Machine-learning estimates for possibly hypothetical materials (not calculations).

ML-r²SCAN+rVV10 with HSE06 band edges predicts that the interface between Sb(0001) and AlPO4(10−12) has a barrier height ΦBn of 2.64 eV.
ML-r²SCAN+rVV10 with HSE06 band edges gives the interface between K(110) and polar orthorhombic hafnia-type HfO2(210) a barrier height ΦBn of 1.37 eV.
ML-r²SCAN+rVV10 with HSE06 band edges predicts that Al3Sc(111) on SrF2(110) (fluorite structure) has a barrier height ΦBn of 2.89 eV.
ML-r²SCAN+rVV10 with HSE06 band edges predicts that Ta(110) on Y2SiO5(001) (X2 oxyorthosilicate structure) has a barrier height ΦBn of 2.47 eV.